Estimates, from a fitted model

For each compound: ML-estimated band gap energy [electron-volts]; ML-estimated incompressibility [GPa]; ML-estimated room-temperature thermal conductivity [W m⁻¹ K⁻¹]
Ba2B(SiCl)2 1.47, 38, 3.1
BaCuSeO (Cmcm, #63) 1.12, 52, 1.5
Ba5(InSe4)2 2.33, 36, 0.72
LiAsO2 4.37, 34, 3.2
NbAg0.3K0.7Se2O7 3.20, 35, 1.3
Ga1.7Cu0.28S2.72 2.57, 56, 3.3
KCeCdTe3 1.75, 20, 0.8
BaLi3Zr9MnN15 1.69, 160, 3.9
Nd4O3N2 1.85, 120, 2.3
Li7Ca3O9F5 4.16, 59, 2.8
KSbTe2 (Fm-3m, #225) 0.51, 25, 0.79
Ca2CdSO6 5.01, 90, 2.0
Li2SiSe3 3.17, 33, 2.3
Ho2Zn3As4 0.70, 66, 2.5
Rb2SBr6 2.06, 16, 0.65
Y3Sn5N9O 2.13, 170, 6.1
KV0.2Cr0.8S2 1.17, 51, 1.7
RbGdZnS3 3.62, 35, 1.3
RuSi0.29Ge0.71 0.20, 190, 5.2
Ba0.95Sr0.05F2 10.41, 57, 4.5
Ga2SnPbSe6 1.69, 31, 0.68
Bi2Mn2O7 (Fd-3m, #227) 1.15, 160, 2.5
RbLuP4O12 7.53, 46, 2.0
LaSn3P5 0.48, 63, 5.3